Estimated by a model fitted to DFT

* Fm-3m Rh(111) on Fm-3m Mg2Sn(110): ML-predicted r2SCAN+rVV10 (remark: this method failed a lab check: work of separation) ideal work of separation (W_sep) 2.9 J/m²
* rhombohedral NaInS2(10-11) on top of fluorite CaF2(111): ML-predicted r2SCAN+rVV10 ideal work of separation (W_sep) 0.4 J/m²
* antiperovskite Ti3InN(100) on top of trigonal Li2CeP2(10-11): ML-predicted r2SCAN+rVV10 (remark: this method failed a lab check: work of separation) ideal work of separation (W_sep) 1.9 J/m²
* trigonal BaZnO2(01-12) on top of defect chalcopyrite ZnAl2Te4(100): ML-predicted r2SCAN+rVV10 ideal work of separation (W_sep) 0.5 J/m²
* orthorhombic Zr3AlN(010) on top of tetragonal Ti2N(110): ML-predicted r2SCAN+rVV10 ideal work of separation (W_sep) 3.6 J/m²
* cubic Co2MnSi(111) on top of orthorhombic La3TaO7(110): ML-predicted r2SCAN+rVV10 (remark: this method failed a lab check: work of separation) ideal work of separation (W_sep) 1.9 J/m²
* P-3m1 PtSe2(0001) on F-43m ZnS(111)A: ML-predicted r2SCAN+rVV10 (remark: this method failed a lab check: work of separation) ideal work of separation (W_sep) 0.4 J/m²
* Fm-3m Ir(110) on Cmc21 SrBi2Ta2O9(100): ML-predicted r2SCAN+rVV10 (remark: this method failed a lab check: work of separation) ideal work of separation (W_sep) 2.4 J/m²
* trigonal MgAl2C2(10-11) on top of orthorhombic Ca2SiO4(100): ML-predicted r2SCAN+rVV10 ideal work of separation (W_sep) 1.5 J/m²
* orthorhombic CrB(111) on top of rhombohedral MoB2(10-11): ML-predicted r2SCAN+rVV10 ideal work of separation (W_sep) 4.6 J/m²
* P63/mmc Ti3Al(10-10) on I41/amd HfSiO4(110): ML-predicted r2SCAN+rVV10 (remark: this method failed a lab check: work of separation) ideal work of separation (W_sep) 2.1 J/m²
* orthorhombic TiGe2(001) on top of hexagonal SrCuAs(11-20): ML-predicted r2SCAN+rVV10 (remark: this method failed a lab check: work of separation) ideal work of separation (W_sep) 1.4 J/m²
* Fm-3m Cu(110) on P3121 BeF2(10-10): ML-predicted r2SCAN+rVV10 (remark: this method failed a lab check: work of separation) ideal work of separation (W_sep) 0.6 J/m²
* I4/mcm AgAuF4(110) on Pnma La2TiO5(001): ML-predicted r2SCAN+rVV10 ideal work of separation (W_sep) 1.3 J/m²
* L21 Co2FeAl(111) on top of rock-salt TbAs(100): ML-predicted r2SCAN+rVV10 ideal work of separation (W_sep) 2.7 J/m²
* B2 TiRe(100) on top of B2 VTc(110): ML-predicted r2SCAN+rVV10 ideal work of separation (W_sep) 5.9 J/m²